README: all listed values are machine-learned estimates of what the stated method would give and should not be cited as calculations or measurements. Some random noise has been added.

The table lists the surrogate r²SCAN interfacial segregation energy (energy at the preferred interface site, taking the semiconductor interior as zero) for the W_i defect placed at the nickel monosilicide-on-germanium (111) interface (remark: an idealized interface) as -2.6 eV.
Going by surrogate r²SCAN, the solute segregation energy (energy with the dopant at its preferred interface site less that with it in the semiconductor) for an interstitial vanadium atom at the interface between gallium and SiGe (001) (remark: an idealized interface) should be about -1.60 eV.
Based on surrogate r²SCAN, the best-site segregation energy for substitutional Sb sitting between the Hf5Ge3 (Mn5Si3 type) film and the SiGe (001) surface (remark: an idealized interface) is estimated at -0.97 eV.
The interfacial dopant segregation energy that surrogate r²SCAN assigns to one Zn atom in place of a host Ge atom at the germanium (110) face beneath a layer of niobium-germanium (remark: an idealized interface) is about -1.4 eV.
For the Ru_i defect placed at the sodium-on-germanium (111) interface (remark: an idealized interface), the segregation energy (dopant energy at the best interface site minus that inside the semiconductor) expected from surrogate r²SCAN is about -1.2 eV.
The surrogate r²SCAN result for the interfacial segregation energy (energy at the preferred interface site, taking the semiconductor interior as zero) of one Li atom in an interstitial position at the plane of contact between ytterbium (fcc) and silicon (001) (remark: an idealized interface) is about -0.3 eV.
The dopant segregation energy that surrogate r²SCAN assigns to a single As atom replacing Si at the ScSn2/silicon (110) interface (remark: an idealized interface) is -0.7 eV.
Modelling the a-Ga0.9Al0.1O1.5/silicon (001) heterointerface hosting Al on a host lattice site (remark: an idealized interface; a learned potential made the glass) with surrogate r²SCAN, one finds that the segregation energy (best interface site versus semiconductor bulk, negative values favour pile-up) is -1.3 eV.
Estimated segregation energy for substitutional Bi placed at the HfRu-on-silicon (001) interface (remark: an idealized interface) (surrogate r²SCAN): -0.6 eV.
The surrogate r²SCAN prediction for the segregation energy (final minus initial energy as the dopant leaves the semiconductor interior for the best interface site) of the Al_i defect at the strontium monosilicide/SiGe (110) interface (remark: an idealized interface) is -2.6 eV.
The surrogate r²SCAN functional places the dopant segregation energy (positive if the dopant prefers the semiconductor interior to every interface site) for an extra W atom between lattice sites at the junction of thulium and SiGe (001) (remark: an idealized interface) at -2.20 eV.
At the surrogate r²SCAN level, the minimum segregation energy (interface minus semiconductor interior, at the most favourable site) for Bi on the Ge sublattice at the interface of germanium (111) with an overlayer of zirconium digermanide (C49) (remark: an idealized interface) is about -1.6 eV.
For an interface between Hf5Ge3 and germanium (111) containing Mg on a host lattice site (remark: an idealized interface), surrogate r²SCAN gives the interfacial dopant segregation energy as -1.4 eV.
